## KCdCO3F (space group P-6c2, #188)
ML-HSE06 results
high-frequency dielectric constant: 2.42

## MoGeS4F (space group C2/c, #15)
ML-HSE06 results
high-frequency dielectric constant: 5.85